In place of calculations or measurements, all entries below give a machine-learned model's estimate of what the named method would yield. Some random noise has been added.

Our ML-estimated hybrid DFT (HSE06) estimate of the complex binding energy (neutral defects, > 0 is attractive) for the (W_Al–Ru_i) defect complex in alpha-Al2O3 (#167) is 1.43 eV.
Checked the ML-estimated hybrid DFT (HSE06) association energy (neutral defects, positive means attraction) for a nearest-neighbor Bi_Ge–Pt_i pair in diamond-cubic germanium (Fd-3m) and got 0.73 eV.
The short answer is that the ML-estimated hybrid DFT (HSE06) pair binding energy for neutral defects (energy cost of separating the pair) for the Mg–vacancy complex (Mg_Zn–V_Zn) in ZnTe is 0.1 eV.
With the ML-estimated hybrid DFT (HSE06) functional, the binding energy of the complex (isolated defects minus complex) for neutral defects for silicon-site beryllium next to germanium-site lanthanum in zinc-blende Si0.5Ge0.5 (F-43m, ordered alloy structure) works out to about 1.5 eV.
Estimated bulk-to-interface transfer energy (dopant energy at the best interface site minus that in the semiconductor) for an interface between Ni2Ge (Co2Si type) and Si (110) containing an interstitial Au atom (remark: an idealized interface) (ML-estimated DFT (r2SCAN)): -2.62 eV.
Entry for an interstitial S atom where VGe2 meets Si (001) (remark: an idealized interface): ML-estimated DFT (r2SCAN) interfacial segregation energy (energy at the preferred interface site, taking the semiconductor interior as zero) = -3.50 eV.
The work of separation obtained with ML-estimated r²SCAN+rVV10 for Cr (110)/HfO2 (-111) (baddeleyite type) with a sheet density of 1.1e15 Ti atoms per cm² between film and substrate (remark: this method failed a lab check: a work of adhesion's change between two substrates) is 2.5 J/m².
The value we adopt for the ML-estimated hybrid DFT (HSE06) pairing energy (neutral defects, positive means attraction) of Na on Al's site next to interstitial vanadium in rhombohedral LaAlO3 (R-3c) is 5.48 eV.
